Task: estimate the ML-hybrid DFT (HSE06) result for Sm2Bi2Si3O12 (I4/mmm).
Answer: ε_∞ 3.8

Task: estimate the ML-r²SCAN+rVV10 result for P6222 NbSi2(10-10) on P63/mmc WS2(0001) (remark: this method failed a lab check).
Answer: ideal work of separation (W_sep) 0.9 J m⁻²